Surrogate-model predictions

Q: What does surrogate HSE06 give for a complex of an In_Si substitution and Ti in place of one Si atom in β-Si3N4 (remark: shallow levels aren't counted)?
A: The transition level above valence band (-1/-2) is 4.24 eV.

Task: estimate the surrogate HSE06 result for the I_O-Ta_Hf pair in o-HfO2 [Pca21] (remark: shallow levels aren't counted).
Answer: transition level above valence band (+1/0) 4.66 eV

Task: estimate the ML-estimated HSE06 result for Ni on Zr's site next to Y on Zr's site in monoclinic ZrO2 (remark: shallow levels aren't counted).
Answer: thermodynamic charge transition level (-2/-3) from the valence band 1.9 eV

Task: estimate the ML-predicted HSE06 result for an iron atom at an interstitial site paired with a Ni_i interstitial in silicon (remark: shallow levels aren't counted).
Answer: energy of the +1/0 transition above the valence band top 0.74 eV

Task: estimate the estimated HSE06 result for the Ga_O-Ta_Al complex in alpha-Al2O3 [R-3c] (remark: shallow levels aren't counted).
Answer: ε(+2/+1) above the valence band maximum 2.77 eV

Q: What does ML-estimated HSE06 give for Sn on the La sublattice next to Si substituting for La in hexagonal La2O3 (remark: shallow levels aren't counted)?
A: The transition level above valence band (-2/-4) is 4.84 eV.

Task: estimate the estimated HSE06 result for a complex of calcium at a gallium site and an arsenic interstitial in zinc-blende GaAs (remark: shallow levels aren't counted).
Answer: E(+2/+1) − E_VBM 0.05 eV

Q: What does ML-estimated HSE06 give for the C interstitial with the W-on-B substitution as its nearest neighbour in cubic BAs [F-43m] (remark: shallow levels aren't counted)?
A: The transition level for +2/+1 relative to the VBM is 0.48 eV.

Q: What does ML-estimated HSE06 give for a nearest-neighbor pair of Cu substituting for Zr and As at a Zr site in Hf0.5Zr0.5O2 in hafnia's polar orthorhombic form, with Hf and Zr in alternate (001) planes (remark: shallow levels aren't counted)?
A: The transition level for -1/-2 relative to the VBM is 2.89 eV.

Task: estimate the surrogate HSE06 result for the Si_Ga-V_Ga pair in wurtzite GaN (remark: shallow levels aren't counted).
Answer: transition level above valence band (-1/-2) 1.88 eV

Q: What does ML-predicted HSE06 give for an extra Fe atom between lattice sites with the Ag-on-Zn substitution as its nearest neighbour in B4 ZnO (remark: shallow levels aren't counted)?
A: The +1/0 thermodynamic level (from VBM) is 1.94 eV.

Task: estimate the ML-predicted HSE06 result for phosphorus on the nitrogen site beside fluorine at a nitrogen site in hexagonal BN (remark: shallow levels aren't counted).
Answer: E(+2/+1) − E_VBM 2.31 eV